Learned estimates of DFT results (not calculations):

| compound | symmetry | theory | predicted band gap Eg [eV] |
|---|---|---|---|
| AuBa3Bi2Sn3 | Pmm2, no. 25 | ML-DFT-HSE06 | 0.00 |
| F8KLa2Na | Pm, no. 6 | ML-DFT-HSE06 | 9.09 |
| Sr2Fe3O6 | P4212 | ML-DFT-HSE06 | 1.90 |
| SrBi4Ti4O15 | Cc | ML-DFT-HSE06 | 3.85 |